Calculated results with some random noise added

monoclinic HfO2, S-on-O substitution with Sc on the Hf sublattice as its nearest neighbour by approximate HSE06 (remark: a level of S_O–Sc_Hf may be missing) => energy of the +3/+1 transition below the conduction band bottom 4.28 eV
β-Ga2O3 [C2/m], S replacing an O atom next to Zn replacing a Ga atom by approximate HSE06 => +3/+1 charge-state transition energy above the VBM 1.23 eV